* Ag$_{47}$S$_{24}$I (P2/m, No. 10): ML-DFT (r2SCAN) ion-clamped dielectric constant 8.3
* Ba$_{3}$S$_{2}$O$_{9}$ (R-3m, No. 166): ML-hybrid DFT (HSE06) ion-clamped dielectric constant 2.89
* Tl3LaO3 (P63/m): ML-DFT (r2SCAN) r2SCAN electronic dielectric constant 6.75
* K$_{9}$Rb$_{3}$Zn$_{2}$Te$_{6}$Se$_{2}$ (P6$_{3}$mc, No. 186): ML-DFT (r2SCAN) r2SCAN electronic dielectric constant 3.89
* Zn$_{2}$In$_{2}$Ga$_{2}$Te$_{6}$S$_{5}$ (P-1, No. 2): ML-hybrid DFT (HSE06) ion-clamped dielectric constant 7.97
* Li$_{2}$In$_{2}$Te$_{3}$S (C2, No. 5): ML-r2SCAN and r2SCAN+rVV10 ion-clamped dielectric constant 6.18
* Mg$_{5}$(AsO$_{4}$)$_{3}$F (P-1, No. 2): ML-hybrid DFT (HSE06) ion-clamped dielectric constant 2.69
* HgMg$_{6}$Te$_{7}$ (R3, No. 146): ML-DFT (r2SCAN) r2SCAN electronic dielectric constant 5.73